## Zr₃Si₄Se in F4̄3m
ML-r²SCAN results
N(E_F): 0.253 per eV per atom

## N₀.₄₅Li₀.₂₆C₀.₂₃Si₀.₀₆ glass (3.399 g/cc)
ML-r2SCAN+rVV10 results
remark: a learned potential made the glass
average distance between bonded atoms: 1.742 Å